Surrogate-model predictions

| Formula | Symmetry | System | Theory | Remark | Result |
|---|---|---|---|---|---|
| 4H-SiC | - | complex of a vanadium interstitial and a C-on-Si antisite defect | ML-estimated HSE06 | shallow levels aren't counted | ε(3+/2+) − Ev 0.71 eV |
| diamond cubic Si | Fd-3m | Pd on Si's site next to interstitial Be | ML-predicted HSE06 | shallow levels aren't counted | ε(+/0) − Ev 0.47 eV |
| HfO2 | Pca21 | Ti on Hf's site next to interstitial Co | surrogate HSE06 | shallow levels aren't counted | ε(4+/3+) − Ev 0.25 eV |
| A-type La2O3 | - | (N_O–Ga_La) defect complex | ML-HSE06 | shallow levels aren't counted | ε(7+/5+) − Ev 0.53 eV |
| BN | F-43m, #216 | (F_N–As_B) defect complex | ML-predicted HSE06 | shallow levels aren't counted | ε(2+/+) − Ev 3.03 eV |
| molybdenite (MoS2) | P6_3/mmc, #194 | (Sc_Mo–As_Mo) defect complex | ML-predicted HSE06 | shallow levels aren't counted | ε(2-/3-) − Ev 1.19 eV |
| zinc-blende GaP | F-43m | Ti on Ga's site next to interstitial Ga | ML-estimated HSE06 | shallow levels aren't counted | ε(3+/2+) − Ev 0.16 eV |
| alpha-Al2O3 | - | (K_i–Sc_Al) defect complex | ML-HSE06 | shallow levels aren't counted | ε(+/-) − Ev 7.08 eV |
| sinoite (Si2N2O) | - | (Zn_Si–Ba_Si) defect complex | estimated HSE06 | shallow levels aren't counted | ε(+/0) − Ev 0.57 eV |
| HfZrO4 | Pc | La on Zr's site next to a vacancy of Zr, an ordered alloy | ML-predicted HSE06 | shallow levels aren't counted | ε(-/2-) − Ev 1.84 eV |
| wurtzite GaN | - | (Te_N–In_Ga) defect complex | surrogate HSE06 | shallow levels aren't counted | ε(2+/+) − Ev 0.25 eV |
| hafnon (HfSiO4) | - | (Y_Hf–Ge_Hf) defect complex | ML-predicted HSE06 | shallow levels aren't counted | ε(+/0) − Ev 0.07 eV |